Properties predicted by machine learning for materials that may not exist (not calculations).

amorphous Zr0.8Y0.2O1.16N0.5 on monolayer MoS2 by ML-r2SCAN with hybrid band edges (remark: a learned potential made the glass; this method failed a lab check) => CBO (Zr₀.₈Y₀.₂O₁.₁₆N₀.₅ minus MoS₂) 1.94 eV
4H-SiC–amorphous B₀.₈Ga₀.₂O₁.₅ interface by ML-r2SCAN with hybrid band edges (remark: a learned potential made the glass; this method failed a lab check) => CBO (B₀.₈Ga₀.₂O₁.₅ minus 4H-SiC) 2.15 eV
gallium nitride–amorphous Y₀.₆In₀.₄O₁.₅ interface by ML-r2SCAN with hybrid band edges (remark: a learned potential made the glass; this method failed a lab check) => CBO (Y₀.₆In₀.₄O₁.₅ minus GaN) -0.27 eV
amorphous Ta0.6Si0.4O1.67N0.42 on InGaSb2 by ML-r2SCAN with hybrid band edges (remark: a learned potential made the glass; this method failed a lab check) => CBO (Ta₀.₆Si₀.₄O₁.₆₇N₀.₄₂ minus InGaSb₂) 2.13 eV
amorphous Ti0.6Al0.4Sc1.8 on Ge by ML-r2SCAN with hybrid band edges (remark: a learned potential made the glass; this method failed a lab check) => CBO (Ti₀.₆Al₀.₄Sc₁.₈ minus Ge) 1.53 eV
gallium nitride–amorphous P₀.₇Si₀.₃O₂.₃₅ interface by ML-r2SCAN with hybrid band edges (remark: a learned potential made the glass; this method failed a lab check) => CBO (P₀.₇Si₀.₃O₂.₃₅ minus GaN) 4.69 eV
InGaAs₂–amorphous Al₀.₉Ta₀.₁O₁.₁₆N₀.₂₉ interface by ML-r2SCAN with hybrid band edges (remark: a learned potential made the glass; this method failed a lab check) => CBO (Al₀.₉Ta₀.₁O₁.₁₆N₀.₂₉ minus InGaAs₂) 2.79 eV
amorphous Hf0.6Zn0.4O1.6 on Si by ML-r2SCAN with hybrid band edges (remark: a learned potential made the glass; this method failed a lab check) => CBO (Hf₀.₆Zn₀.₄O₁.₆ minus Si) 0.97 eV
1L tungsten diselenide–amorphous Sr₀.₈Al₀.₂O₁.₁ interface by ML-r2SCAN with hybrid band edges (remark: a learned potential made the glass; this method failed a lab check) => CBO (Sr₀.₈Al₀.₂O₁.₁ minus WSe₂) 2.73 eV
4H-SiC–amorphous Ti₀.₈Sc₀.₂O₁.₉ interface by ML-r2SCAN with hybrid band edges (remark: a learned potential made the glass; this method failed a lab check) => CBO (Ti₀.₈Sc₀.₂O₁.₉ minus 4H-SiC) -0.36 eV
4H-SiC–amorphous Al₀.₅In₀.₅O₁.₀₉N₀.₂₇ interface by ML-r2SCAN with hybrid band edges (remark: a learned potential made the glass; this method failed a lab check) => CBO (Al₀.₅In₀.₅O₁.₀₉N₀.₂₇ minus 4H-SiC) -1.52 eV
amorphous Cu1O0.86N0.1 on InGaAs2 by ML-r2SCAN with hybrid band edges (remark: a learned potential made the glass; this method failed a lab check) => CBO (Cu₁O₀.₈₆N₀.₁ minus InGaAs₂) 1.36 eV